Values estimated by a neural network for known or invented materials (not first-principles results)

[ML-r2SCAN+rVV10] film of P4/nmm BiOI(001) on Cmce Ga(111) (remark: this method failed a lab check): work of separation = 0.34 J/m^2
[an ML model of a dielectric-dependent hybrid with spin–orbit coupling] interface of PbHfO3 with BaSnO3, pseudomorphic on PrScO3(001) (remark: this method failed a lab check): band offset VBM(PbHfO3) − VBM(BaSnO3) = 1.40 eV
[ML-r2SCAN+rVV10] Zn4In3Al3As6S4 (P1, #1): rigidity modulus = 33.1 GPa
[ML-r2SCAN+rVV10] film of Cmcm Pd3Te2(110) on R-3m NaLuS2(10-14) (remark: this method failed a lab check): work of separation = 0.80 J/m^2
[ML-RPBE] La2Ta3As2P (Cmcm, #63), (100) surface plane: Ead of H using RPBE = -0.92 eV
[ML-r2SCAN] amorphous Fe77Ge13Si5Co5 (remark: a learned potential made the glass; the modulus is about 15% above a fully relaxed glass's): E-modulus = 139 GPa
[ML-r2SCAN+U] Rb2Na2U3O10 (Cmmm, #65), O–Rb exchange defect, charge: 0: E_f (close antisite pair) = 4.91 eV
[ML-r2SCAN] V9Pb11 (C2/m): formation energy from the elements = 0.05 eV/atom
[ML-r2SCAN] ZnDyPS (R3m, #160): static dielectric constant κ = 15.8
[ML-r2SCAN+rVV10 with HSE06 band edges] CuZn2AlTe4 (I-42m, #121), point defect Ir(Zn) (remark: further charges may be stable): transition level ε(0/-1) measured from the VBM = 1.07 eV
[ML-r2SCAN] Pd5AgBi2 (I4/mmm, #139), (001) surface plane: E_surf = 0.45 J/m^2
[ML-r2SCAN+rVV10 with HSE06 band edges] 1L BiOCl on a MoSi2(110) electrode (remark: this method failed a lab check): n-type Schottky barrier = -0.45 eV
[ML-r2SCAN+rVV10] 1L MoSSe (S side down) on a MoSi2(110) electrode: Wad (unrelaxed) = 1.01 J/m^2
[ML-r2SCAN+rVV10] BiGaS3 (Pnma, #62), 300 K: lattice thermal conductivity without isotope scattering = 1.92 W/(m·K)
[ML-r2SCAN] Ti2Cu2Ga (P4/mbm): plasma frequency = 2.76 eV
[ML-r2SCAN+rVV10] Tl6Ti2O6Se (C2/m, #12): B0 = 23.3 GPa
[ML-r2SCAN+rVV10 with HSE06 band edges] Bi2O3(010) covered by Bi(0001): n-type Schottky barrier = 1.39 eV
[ML-r2SCAN] Y8Al16CoNi7 (Pm, #6), (001) surface plane: C adsorption energy (r2SCAN) = 1.79 eV
[an ML model of the study of a defect (r2SCAN, against HSE06's band edges)] Zn16Ti7GeO32 (C2/m, #12), point defect Li(Ge) (remark: further charges may be stable): formation energy of the defect with the Fermi level at mid-gap, under growth conditions that favour it = 1.77 eV
[ML-r2SCAN with HSE06 band edges] titanium(IV) oxide (TiO2) (C2/m, #12), point defect Fe(Ti) (remark: further charges may be stable): transition level ε(0/-1) measured from the VBM = 1.88 eV
[ML-HSE06] amorphous Mg44Si33Y23 oxynitride with 16% N (remark: a learned potential made the glass): estimated bandgap with tail states = 4.31 eV
[ML-r2SCAN+rVV10] CsTl2In3I6 (C2/m, #12) (remark: without LO-TO splitting): top zone-centre optical mode = 117 cm^-1
[ML-r2SCAN] Y2Cu3Zn5 (P-4m2, #115): plasma frequency = 5.51 eV
[ML-r2SCAN] amorphous Ga31Ge19P21Te29 (at.%) (remark: a learned potential made the glass): static dielectric constant ε0 = 18.8
[ML-r2SCAN with HSE06 band edges] NbMnGe on an AlN(0001) substrate (remark: this method failed a lab check): n-type Schottky barrier = 2.59 eV
[ML-r2SCAN] Mg3Pd3Sn (Cmmm), (310) surface: work function φ = 4.05 eV
[ML-PBE0] HfO2 (P21/c), La on Hf's site (remark: further charges may be stable): transition level ε(0/-1) measured from the VBM = 1.04 eV
[ML-r2SCAN+rVV10] Ba3La2Ge2Se4 (P-62c, #190): plasma frequency = 1.59 eV
[ML-r2SCAN] GaAsS4 (I-4, #82): estimated Eg = 2.13 eV
[ML-r2SCAN+U] CoB2W4O16 (P2_1/c, #14): hole effective mass = 8.7 m₀
[ML-r2SCAN] TiCdAs2Se6 (Pna21), at 300 K: lattice thermal conductivity without isotope scattering = 0.75 W/(m·K)
[ML-r2SCAN] Re3In on amorphous SiO2 (remark: a learned potential made the glass): W_sep (unrelaxed) = 0.25 J/m^2